{"formula": "Ba2Sb2Te5", "sg": "#164", "xc": "ML-r2SCAN+rVV10", "vibrational free energy at 100 K [meV atom⁻¹]": 4.6}
{"formula": "ReB2(10−10) covered by Co(0001)", "xc": "ML-r2SCAN+rVV10", "remark": "this method failed a lab check", "equilibrium contact angle [°]": 26}